This document contains no calculations or measurements, only machine-learned estimates of what each named method would give. Some random noise has been added.

For the E_bind for neutral defects (positive = bound) for the Ga_Si–Ru_i complex in zincblende SiGe (ordered alloy phase), the estimated HSE value is 1.1 eV.
This section concerns the Ag–N complex (Agᵢ–N_Si) in zinc-blende Si₀.₅Ge₀.₅ (chemically ordered alloy), whose association energy (positive = bound) for neutral defects in estimated HSE is 0.9 eV.
The predicted Eb (neutral pair from neutral constituents, energy cost of separating the pair) for the (Be_Ge + Cr_i) complex in α-germanium, using estimated HSE, is 1.74 eV.
The estimated HSE functional places the total binding energy (energy released on assembling the neutral cluster from isolated neutral defects) for a complex of one vacancy and three Be on adjoining lattice sites in diamond cubic Si (Fd3̄m) at 4.93 eV.
We consider interstitial titanium held at the P4V complex in diamond-cubic germanium, for which the estimated HSE trapping energy (energy released when the neutral cluster binds one more neutral interstitial) is 3.08 eV.
For an interstitial boron atom bound to a vacancy with one Bi on neighbouring lattice sites in α-Ge, the trap binding energy (last interstitial only, all species neutral, positive if trapped) expected from estimated HSE is 4.4 eV.
For the binding energy of the complex (positive if bound) for neutral pair from neutral constituents of the Nb-W pair (Nb_{Ge}–W_{i}) in Ge, estimated HSE yields about 1.8 eV.
